Machine-learning estimates, not calculations

Q: What does surrogate r2SCAN+rVV10 give for Be(0001) on Nb2C(01−11) (anti-CdI2 structure) (remark: this method has passed no lab check, and failed one on pairs that react)?
A: The work of separation W_sep is 3.62 J/m^2.

Q: What does surrogate r2SCAN+rVV10 give for I4/mcm Mo5Ge3(101) on I4/mmm Pa(101)?
A: The work of separation W_sep is 4.1 J/m^2.

Q: What does surrogate r2SCAN+rVV10 give for a Ta2C(01-11)/Ti6Ge5(010) stack?
A: The work of separation W_sep is 3.11 J/m^2.

Task: estimate the surrogate r2SCAN+rVV10 result for Pm-3m Fe4N(100) on P-6m2 WC(11-20).
Answer: work of separation W_sep 5.21 J/m^2

Q: What does surrogate r2SCAN+rVV10 give for P213 CoSi(110) on P63/mmc Ta4AlC3(0001)?
A: The work of separation W_sep is 4.05 J/m^2.

Task: estimate the surrogate r2SCAN+rVV10 result for a MoC(11-20)/Ga(100) stack.
Answer: work of separation W_sep 2.8 J/m^2

Task: estimate the surrogate r2SCAN+rVV10 result for Rh(001) on YB6(111) (calcium hexaboride structure) (remark: this method has passed no lab check, and failed one on pairs that react).
Answer: work of separation W_sep 3.8 J/m^2

Q: What does surrogate r2SCAN+rVV10 give for a NbPd3(112)/TiSi2(010) (Fddd) stack?
A: The work of separation W_sep is 3.63 J/m^2.

Q: What does surrogate r2SCAN+rVV10 give for a TaGe2(0001)/AuSn(10-10) stack?
A: The work of separation W_sep is 1.71 J/m^2.

Task: estimate the surrogate r2SCAN+rVV10 result for a Sr4P2O(001)/AgI(100) stack.
Answer: work of separation W_sep 0.9 J/m^2

Task: estimate the surrogate r2SCAN+rVV10 result for a Sb2TeSe2(0001)/ZnTe(111)A stack.
Answer: work of separation W_sep 0.3 J/m^2

Q: What does surrogate r2SCAN+rVV10 give for a ScRh3(100)/Cu3VS4(100) stack (remark: this method failed a lab check: work of separation)?
A: The work of separation W_sep is 2.13 J/m^2.

Task: estimate the surrogate r2SCAN+rVV10 result for a ZrN(100)/XeIF7(001) stack (remark: this method failed a lab check: work of separation).
Answer: work of separation W_sep 1.33 J/m^2

Task: estimate the surrogate r2SCAN+rVV10 result for Pbam Y4C5(110) on P63mc CdS(11-20) (remark: this method failed a lab check: work of separation).
Answer: work of separation W_sep 1.33 J/m^2

Q: What does surrogate r2SCAN+rVV10 give for a Ti2N(110)/Ti5Si4(100) stack?
A: The work of separation W_sep is 3.85 J/m^2.

Task: estimate the surrogate r2SCAN+rVV10 result for Re(0001) on a ReB2(10−10) (rhenium diboride type) substrate (remark: this method has passed no lab check, and failed one on pairs that react).
Answer: work of separation W_sep 5.24 J/m^2

Q: What does surrogate r2SCAN+rVV10 give for I41/amd ThSiO4(110) on Pna21 MgSiN2(100)?
A: The work of separation W_sep is 1.45 J/m^2.

Task: estimate the surrogate r2SCAN+rVV10 result for an AuSn(10-10)/Ta5B6(010) stack.
Answer: work of separation W_sep 2.05 J/m^2

Q: What does surrogate r2SCAN+rVV10 give for Cmc21 Sr2Nb2O7(010) on Fm-3m Mg2Si(110)?
A: The work of separation W_sep is 0.72 J/m^2.

Task: estimate the surrogate r2SCAN+rVV10 result for a Mo2C(010)/YB12(111) stack.
Answer: work of separation W_sep 5.4 J/m^2

Q: What does surrogate r2SCAN+rVV10 give for an Al(111)/MoN(11-20) stack?
A: The work of separation W_sep is 3.2 J/m^2.

Task: estimate the surrogate r2SCAN+rVV10 result for a CaF2(111)/hexagonal ZnS(0001)A stack.
Answer: work of separation W_sep 0.31 J/m^2

Task: estimate the surrogate r2SCAN+rVV10 result for a WC(10-10)/monoclinic MoO2(010) stack.
Answer: work of separation W_sep 1.4 J/m^2

Q: What does surrogate r2SCAN+rVV10 give for Fd-3m Gd2Sn2O7(110) on F-43m GaP(110)?
A: The work of separation W_sep is 0.94 J/m^2.